Surrogate-model predictions

Compound, Functional, Remark, Ideal work of separation (W_sep) [J m⁻²]
MgCu2(111)/GdSb(100) interface, ML-estimated r2SCAN+rVV10, -, 1.9
I41/amd YSi2(001) on P21/c HfO2(111), ML-estimated r2SCAN+rVV10, this method failed a lab check: work of separation, 0.9